ML estimates for real and hypothetical materials (not calculations):

C9H16BNS (#9), N vacancy / ML-DD-RSH-CAM (remark: further charges may be stable) / trap level E_t − E_v (+1/0) 1.5 eV
ordered Mg0.75Zn0.25Te (#215), native Te interstitial / ML-HSE06 hybrid DFT (remark: further charges may be stable) / trap level E_t − E_v (+1/0) 0.4 eV
NH4CsF2 (#62), native Cs interstitial / ML-HSE06 hybrid DFT (remark: further charges may be stable) / trap level E_t − E_v (+1/0) 7.8 eV
Pd3ZrS8 (#166), Er substituting for Pd / ML-r2SCAN+rVV10 with HSE06 band edges (remark: further charges may be stable; 4f levels left out) / trap level E_t − E_v (+1/0) 0.3 eV
LiYO2 (#122), Cl substituting for O / ML-HSE06 hybrid DFT (remark: further charges may be stable) / trap level E_t − E_v (+1/0) 5.1 eV
LuSc3O6 (I212121), Sn on Lu's site / ML-r2SCAN with HSE06 band edges (remark: further charges may be stable) / trap level E_t − E_v (+1/0) 4.3 eV
AsSe2 (C2/c), Ca on Se's site / ML-DD-RSH-CAM (remark: further charges may be stable) / trap level E_t − E_v (+1/0) 0.8 eV
Ba4SiN4 (#137), N-on-Si antisite / ML-r2SCAN with HSE06 band edges (remark: further charges may be stable) / trap level E_t − E_v (+1/0) 1.2 eV
AgIn5Se8 (#111), In-on-Ag antisite / ML-HSE06 hybrid DFT (remark: further charges may be stable) / trap level E_t − E_v (+1/0) 1.2 eV
Sn4TeSe3 (Pmn21), Cr on Sn's site / ML-r2SCAN with HSE06 band edges (remark: further charges may be stable) / trap level E_t − E_v (+1/0) 0.0 eV
praseodymium oxyiodide (#129), Cu substituting for I / ML-r2SCAN with HSE06 band edges (remark: further charges may be stable; 4f levels left out) / trap level E_t − E_v (+1/0) 2.0 eV
Dy2ZnS4 (#62), Ni substituting for Zn / ML-HSE06 hybrid DFT (remark: further charges may be stable; 4f levels left out) / trap level E_t − E_v (+1/0) 0.3 eV